{"compound": "CaBi6O4(VO4)4", "space_group": "P-1", "method": "ML-r²SCAN shifted to the HSE06 gap", "double refraction for 589 nm light": 0.079}
{"compound": "AgWO2(PO4)", "space_group": "P21/c", "method": "ML-r²SCAN shifted to the HSE06 gap", "double refraction for 589 nm light": 0.131}
{"compound": "MgAl2SnO6", "space_group": "R3", "method": "ML-r²SCAN shifted to the HSE06 gap", "double refraction for 589 nm light": 0.025}
{"compound": "C24H40CoN2Sn2", "space_group": "P-1", "method": "ML-r²SCAN+rVV10 shifted to the HSE06 gap", "double refraction for 589 nm light": 0.105}
{"compound": "CuSbI2Br2", "space_group": "P1", "method": "ML-r²SCAN+rVV10 shifted to the HSE06 gap", "double refraction for 589 nm light": 0.44}
{"compound": "NaTmW2O8", "space_group": "P1", "method": "ML-r²SCAN shifted to the HSE06 gap", "double refraction for 589 nm light": 0.081}
{"compound": "NaGaO2", "space_group": "P3m1", "method": "ML-r²SCAN shifted to the HSE06 gap", "double refraction for 589 nm light": 0.045}
{"compound": "KSbBi2S6", "space_group": "P1", "method": "ML-r²SCAN+rVV10 shifted to the HSE06 gap", "double refraction for 589 nm light": 0.25}
{"compound": "EuZnB5O10", "space_group": "P21/c", "method": "ML-r²SCAN shifted to the HSE06 gap", "double refraction for 589 nm light": 0.090}
{"compound": "KCu2PS4", "space_group": "I-42m", "method": "ML-r²SCAN+rVV10 shifted to the HSE06 gap", "double refraction for 589 nm light": 0.203}
{"compound": "ScIn2CrS6", "space_group": "R3", "method": "ML-r²SCAN shifted to the HSE06 gap", "double refraction for 589 nm light": 0.041}
{"compound": "MoSeTe3Cl", "space_group": "P-1", "method": "ML-r²SCAN+rVV10 shifted to the HSE06 gap", "double refraction for 589 nm light": 1.16}
{"compound": "Rb4V2Sn2Hg2Te8Se3", "space_group": "I-42m", "method": "ML-r²SCAN shifted to the HSE06 gap", "double refraction for 589 nm light": 0.59}
{"compound": "C34H35Br3O2", "space_group": "P1", "method": "ML-r²SCAN+rVV10 shifted to the HSE06 gap", "double refraction for 589 nm light": 0.184}
{"compound": "CsPuNbO6", "space_group": "Imma", "method": "ML-r²SCAN shifted to the HSE06 gap", "double refraction for 589 nm light": 0.136}
{"compound": "KRb4NaCa2Cl10", "space_group": "P21/c", "method": "ML-r²SCAN+rVV10 shifted to the HSE06 gap", "double refraction for 589 nm light": 0.0026}
{"compound": "Ta3TeI7", "space_group": "P63mc", "method": "ML-r²SCAN+rVV10 shifted to the HSE06 gap", "double refraction for 589 nm light": 0.44}
{"compound": "magnesium pyroarsenate", "space_group": "C2/c", "method": "ML-r²SCAN shifted to the HSE06 gap", "double refraction for 589 nm light": 0.029}
{"compound": "NdAuO2", "space_group": "R-3m", "method": "ML-r²SCAN shifted to the HSE06 gap", "double refraction for 589 nm light": 0.125}
{"compound": "In3AgBi3P4O20", "space_group": "P-1", "method": "ML-r²SCAN shifted to the HSE06 gap", "double refraction for 589 nm light": 0.35}
{"compound": "C10H10O2Se2", "space_group": "P21", "method": "ML-r²SCAN+rVV10 shifted to the HSE06 gap", "double refraction for 589 nm light": 0.28}
{"compound": "Ba2AsInO5", "space_group": "Cmc21", "method": "ML-r²SCAN shifted to the HSE06 gap", "double refraction for 589 nm light": 0.091}
{"compound": "Ba4Sr8VP7O32", "space_group": "R-3", "method": "ML-r²SCAN shifted to the HSE06 gap", "double refraction for 589 nm light": 0.0093}
{"compound": "H2CaOsBr8", "space_group": "P-1", "method": "ML-r²SCAN+rVV10 shifted to the HSE06 gap", "double refraction for 589 nm light": 0.74}
{"compound": "Sc5AlB3N9", "space_group": "Cmm2", "method": "ML-r²SCAN shifted to the HSE06 gap", "double refraction for 589 nm light": 0.092}
{"compound": "C14H4Br4O2W2", "space_group": "P21/c", "method": "ML-r²SCAN+rVV10 shifted to the HSE06 gap", "double refraction for 589 nm light": 0.44}
{"compound": "DyO(NO3)", "space_group": "Aem2", "method": "ML-r²SCAN shifted to the HSE06 gap", "double refraction for 589 nm light": 0.134}
{"compound": "Ca3Sc3AgS8", "space_group": "R-3m", "method": "ML-r²SCAN shifted to the HSE06 gap", "double refraction for 589 nm light": 0.111}
{"compound": "erniggliite (Tl2SnAs2S6)", "method": "ML-r²SCAN+rVV10 shifted to the HSE06 gap", "double refraction for 589 nm light": 0.29}
{"compound": "POAt3", "space_group": "Pnma", "method": "ML-r²SCAN+rVV10 shifted to the HSE06 gap", "double refraction for 589 nm light": 0.64}
{"compound": "NaCd2GaF8", "space_group": "Cmmm", "method": "ML-r²SCAN shifted to the HSE06 gap", "double refraction for 589 nm light": 0.0233}
{"compound": "Zn4OBr6", "space_group": "P63mc", "method": "ML-r²SCAN shifted to the HSE06 gap", "double refraction for 589 nm light": 0.0228}